The ML-estimated enthalpy of formation shown by Gd4Rh3 is -0.61 eV/atom.

We take the ML-estimated band-gap energy of Sb0.4Hg0.1Te0.6Ga0.9 to be 0.58 electron volts.

Meanwhile, the ML-estimated volume per atom of Ag6AsF4 is 15.97 Å³.

The ML-estimated volume per atom of K2ZnSbO4F is 13.69 Å³.

Sm(AgO)3; ML-estimated enthalpy of formation; -1.45 eV/atom

LaAl9Zr2 exhibits an ML-estimated bulk modulus K of 82 gigapascals.

Li3CaZrN3 -> ML-estimated energy gap: 2.98 eV

The ML-estimated electronic dielectric constant of Gd2CaO4 is of order 4.26.

> what's the room-temperature ML-estimated band gap energy of BaCdI4?
3.39 eV

Furthermore, cubic Pb0.589Cd0.2774Zn0.0146Sr0.119F2 (Fm-3m) exhibits an ML-estimated lattice constant of 0.664 nm.

Exercise 4. Use the fact that the ML-estimated relative permittivity of P2/c Zn0.6Mg0.4WO4 is 13.1.

Near room temperature, the ML-estimated thermal conductivity k of rhombohedral AgSmSe2 (R-3m) is 1.0 W/(m K).